Estimates, from a fitted model

Columns: ML-estimated bandgap [eV]; ML-estimated polycrystalline Young's modulus [gigapascals]
CsMo0.15Ga0.85S2 (Pna21) = 2.33 31.5
BaMn2AlO5 (Pmma) = 2.11 155
BaGa2Ti3O10 = 3.39 170
K3NdV0.6As1.4O8 (P21/m) = 3.79 63
MnBi2Se0.8Te3.2 = 0.16 44.2
BaTl2SiSe4 = 2.06 31.1
K2CuBr4 = 1.70 16.5
Hg3PS4Cl = 2.64 37.4
In0.84Ga0.16Bi0.0318As0.9682 = 0.42 73
NiGa2Se4 (P-3m1) = 1.17 54
Lu0.73Nd0.27VO4 = 3.60 134
La2Ca(SeO)2 = 3.17 90
Ag2CdSnTe4 = 0.70 37.4
Rb2Ag3Sb3S7 = 2.08 27.5
Co2.94Ni0.06O4 = 1.50 198
Cl0.99Br0.01Sb = 1.54 20.2
Si0.97Ge0.03C (F-43m) = 2.49 431
GeSb = 0.63 59
AlZn9As3N4 = 1.24 130
MgCo3S4 = 1.32 88
SmSiAgS4 = 2.93 62
Ca3PBr3 = 3.17 58
CdRb4Sb2S6 = 2.56 23.2
AlIn4As4P = 1.06 78
Cu0.1Ag0.9Br = 2.47 23.1
Ga4Bi3Se10 = 1.26 44.9
Mg2Cu0.05Ge0.95 (Fm-3m) = 0.72 100
In0.3Al0.7S = 2.74 46.5
Tl2CdCl4 (I4/mmm) = 3.70 22.1
CaZr(GeO3)3 = 5.34 122
Rb0.75Tl0.25F = 5.91 29.6
NaIn(WO3)2 = 1.13 179